| Formula | Symmetry | Case | Method | E_form [eV] |
|---|---|---|---|---|
| monoclinic Ca4B2Si2O11 | C2, no. 5 | neutral B vacancy (V_B), B-rich chemical potentials | ML-DFT-r2SCAN | 9.34 |
| trigonal SrZnOTe | P3m1, no. 156 | neutral Zn vacancy (V_Zn), Zn-rich chemical potentials | ML-DFT-r2SCAN | 3.24 |
| rhombohedral ordered Ca0.5Ba0.5O | R3m, no. 160 | neutral Ba vacancy (V_Ba), Ba-rich chemical potentials | ML-DFT-r2SCAN | 7.41 |
| alpha-BaSn(PO4)2 | - | neutral Ba vacancy (V_Ba), Ba-rich chemical potentials | ML-DFT-r2SCAN | 12.30 |
| Sr2BeSi2O7 | P42/mnm | neutral Si vacancy, Si-rich | ML-DFT-r2SCAN | 13.13 |
| Cd2AlTaO6 | P21/c | neutral O vacancy, O-rich | ML-DFT-r2SCAN | 5.16 |
| tetragonal Fe3GeS4 | I4/m, no. 87 | neutral Fe vacancy (V_Fe), Fe-rich chemical potentials | ML-DFT-r2SCAN | 0.70 |
| BaO3 | P-421m | neutral O vacancy, O-rich | ML-DFT-r2SCAN | 0.37 |
| triclinic TlGeTaS5 | P-1, no. 2 | neutral S vacancy (V_S), S-rich chemical potentials | ML-DFT-r2SCAN | 0.95 |
| La4BC2 | Cmcm | neutral La vacancy, La-rich | ML-DFT-r2SCAN | 2.07 |
| CsZnScTe2Se | Cmcm | neutral Se vacancy, Se-rich | ML-r²SCAN+rVV10 | 3.74 |
| monoclinic SnBiO3F | P2_1/c, no. 14 | neutral F vacancy (V_F), F-rich chemical potentials | ML-r²SCAN+rVV10 | 4.72 |
| Pd5Ga3 | Pbam | neutral Pd vacancy, Pd-rich | ML-DFT-r2SCAN | 1.17 |
| rhombohedral Zn3Al2Te6 | R3, no. 146 | neutral Te vacancy (V_Te), Te-rich chemical potentials | ML-DFT-r2SCAN | 2.64 |
| monoclinic Ba2Er2O5 | P2_1/c, no. 14 | neutral Er vacancy (V_Er), Er-rich chemical potentials | ML-DFT-r2SCAN | 12.28 |
| Fe4Cr2Si5 | Ibam | neutral Cr vacancy, Cr-rich | ML-DFT-r2SCAN | 1.28 |
| monoclinic ZrTi4Ir | C2/m, no. 12 | neutral Ti vacancy (V_Ti), Ti-rich chemical potentials | ML-DFT-r2SCAN | 2.19 |
| NaAlS2 | R-3m | neutral S vacancy, S-rich | ML-r²SCAN+rVV10 | 4.41 |
| orthorhombic Ca3C2O7 | Ima2, no. 46 | neutral Ca vacancy (V_Ca), Ca-rich chemical potentials | ML-DFT-r2SCAN | 9.50 |
| monoclinic Ag2HgGeS2Se2 | C2, no. 5 | neutral Ag vacancy (V_Ag), Ag-rich chemical potentials | ML-r²SCAN+rVV10 | 0.51 |
| monoclinic Hf2Pd3 | Cm, no. 8 | neutral Pd vacancy (V_Pd), Pd-rich chemical potentials | ML-DFT-r2SCAN | 2.22 |
| rhombohedral LiSr2Ag16 | R3m, no. 160 | neutral Li vacancy (V_Li), Li-rich chemical potentials | ML-DFT-r2SCAN | 1.09 |
| rhombohedral Ti3ON | R-3, no. 148 | neutral Ti vacancy (V_Ti), Ti-rich chemical potentials | ML-DFT-r2SCAN | 2.57 |
| monoclinic Se5Ir2 | C2/c, no. 15 | neutral Se vacancy (V_Se), Se-rich chemical potentials | ML-DFT-r2SCAN | 2.04 |